These calculated values have been blurred a little, so none is exact

Q: What does approximate HSE06 give for N on O's site next to N on O's site in polar orthorhombic HfO2 (remark: N_O–N_O(+4) may not be converged)?
A: The thermodynamic charge transition level (+4/+3) from the valence band is 1.68 eV.